Estimates, from a fitted model

For each compound: ML-estimated band gap [electron volts]; ML-estimated atomic volume Ω [Å³]
La2VGaO7, 3.04, 13.47
Rb3NbS4, 3.18, 32.2
Cs6Zn2In10Si3Se26, 2.36, 31.0
Zn3.96GaSn1.04O7, 3.13, 11.79
Mg0.0986Cd0.8874Sb0.259Te0.755, 1.22, 33.1
CsV3Si2P6S25, 1.60, 24.4
Hf0.65Ta1.35N3.03S0.12, 1.80, 11.61
Cu3Sb2(SCl4)2, 2.04, 24.0
Yb0.92Sc0.08CoO2.968, 1.56, 10.05
V0.1Sb1.9Cd2O7, 3.37, 12.22
Ba8Sb4PdPtS4, 0.56, 32.6
AlFe2IO4, 1.81, 14.72
Gd0.95Mn0.05Zn3Fe4O12, 1.22, 10.23
CsFeSe2, 0.99, 31.6
Pb0.4Ca0.3Sr0.291Ba0.009MoO4, 3.50, 14.25
Al4SiO8, 8.10, 10.17
Cr1.89Ga0.11O3, 3.24, 9.66
GaAgSi3Se8, 2.52, 24.9
Cd0.2Hg0.8BiS2Cl, 1.91, 24.4
LiAlZnCl6, 6.49, 24.4
Cs2InNaBr6, 3.53, 34.5
Pr2CCl2, 0.50, 24.4
CsPb0.66Sn0.34I3, 1.39, 46.5
YCoS2, 0.62, 18.42
La1.9Nd0.1GeO4S, 3.57, 16.39
Ho7B4Co3O21, 2.81, 10.50
Ga1.94In0.06Te3, 1.12, 31.2
Ba2LaInTe5, 1.43, 36.4
Ce1.8Nd0.2O3, 2.62, 16.25
CsTi0.57W1.43N6 (Fd-3m), 1.90, 16.35
Sr2CuSO6, 2.79, 12.89
SrNiSe2O6, 3.75, 14.46